Machine-learning estimates, not calculations

Calculations on LaZn$_5$(0001) (P6/mmm)/zirconium ditelluride (0001) (P-3m1) with surrogate r2SCAN+rVV10 yield a work of separation per unit area of 0.85 J/m^2. Calculations on zinc thioaluminate (110) (Fd-3m)/Ca$_3$BiN(110) (Pm-3m) with surrogate r2SCAN+rVV10 yield a work of separation per unit area of 1.68 J/m^2. With surrogate r2SCAN+rVV10, we obtain for SrGd$_2$O$_4$(001) (Pnma)/ScAlN$_2$(110) (Pmc2$_1$) [wurtzite (10-10)] a work of separation per unit area of 1.69 J/m^2. Calculations on thorium dioxide (110) (Fm-3m)/strontium zirconate (001) (Pnma) with surrogate r2SCAN+rVV10 yield a work of separation per unit area of 1.39 J/m^2.